Calculated results with some random noise added

[approximate HSE] diamond cubic Si, Li(i)–Pt(Si) pair: (0/+) defect level above the top of the valence band = 0.5 eV
[approximate HSE] cubic GaP, V(Ga)–Cd(Ga) pair (remark: Cd_Ga–v_Ga can rearrange into a lower defect): (3-/2-) defect level above the top of the valence band = 1.35 eV
[approximate HSE] alpha-Al2O3, V(O)–Ge(Al) pair (remark: Ge_Al–v_O can rearrange into a lower defect): (0/+) defect level above the top of the valence band = 5.48 eV
[approximate HSE] bixbyite In2O3 in Ia-3, Mo(In): (+/2+) defect level above the top of the valence band = 2.27 eV
[approximate HSE] 4H-SiC in P63mc, P on Si's site next to vanadium (V, which isn't a vacancy) on Si's site: (0/+) defect level above the top of the valence band = 1.86 eV
[approximate HSE] Si2N2O in Cmc21, B(Si)–Al(Si) pair: (-/0) defect level above the top of the valence band = 0.76 eV
[approximate HSE] zinc-blende GaAs in F-43m, As on Ga's site next to Cu on Ga's site: (0/+) defect level above the top of the valence band = -0.02 eV
[approximate HSE] wurtzite AlN, Y(Al)–Sc(Al) pair: (-/0) defect level above the top of the valence band = 5.59 eV
[approximate HSE] α-quartz GeO2, Si(Ge)–F(O) pair (remark: F_O–Si_Ge(-1) has rearranged away from the named sites): (-/+) defect level above the top of the valence band = 4.77 eV
[approximate HSE] diamond (C), H(i)–Be(C) pair: (-/0) defect level above the top of the valence band = 0.66 eV
[approximate HSE] zinc-blende InP in F-43m, As on In's site: (0/+) defect level above the top of the valence band = 0.82 eV
[approximate HSE] 2H-WS2 in P63/mmc, Nb(W)–N(S) pair: (2-/-) defect level above the top of the valence band = 0.75 eV
[approximate HSE] wurtzite ZnO in P63mc, V(O)–Al(Zn) pair: (+/3+) defect level above the top of the valence band = 1.67 eV
[approximate HSE] monoclinic HfO2 in P21/c, Al on Hf's site next to N on O's site (remark: Al_Hf–N_O(+4) has rearranged away from the named sites): (3+/4+) defect level above the top of the valence band = 1.1 eV
[approximate HSE] zircon-type HfSiO4, La(Hf)–F(O) pair (remark: the host may rearrange around F_O–La_Hf(-2)): (2-/0) defect level above the top of the valence band = 5.03 eV
[approximate HSE] monoclinic ZrO2, F(i)–Ti(Zr) pair (remark: Ti_Zr–F_i can rearrange into a lower defect): (2-/-) defect level above the top of the valence band = 4.6 eV